Approximate values: calculated results with some random noise added.

For the rigid work of separation of single-layer Sb$_{2}$Te$_{3}$ contacted by TaSe$_{2}$, approximate r²SCAN+rVV10 yields about 0.1 J m⁻².
Approximate r²SCAN (VASP, relaxed, force limit: 0.015, k points: 4, spin orbit: False) ΔΦ$_{Bn}$ for Sb for Si in plane 3 (site 1, with 4 Si as neighbours) at a contact of amorphous Ti0.50Si0.50 on Si, sample 17: -0.40 eV.
System: Pd$_\text{i}$ migration in HfO$_{2}$ (P2$_{1}$/c, monoclinic, net charge 0); functional: approximate r²SCAN; upper-bound migration barrier for 3D percolation: 2.83 eV.
Note that the approximate HSE pair binding energy (neutral pair from neutral constituents, positive if bound) for the Mg–N complex (Mg$_\text{Sc}$–N$_\text{O}$) in cubic Sc$_{2}$O$_{3}$ (Ia$\bar{3}$) is 1.6 eV.
The approximate HSE value of the pair binding energy (neutral pair from neutral constituents, positive if bound) for the In–vacancy complex (In$_\text{Hf}$–Vac$_\text{O}$) in monoclinic HfO$_{2}$ is about 4.2 eV.
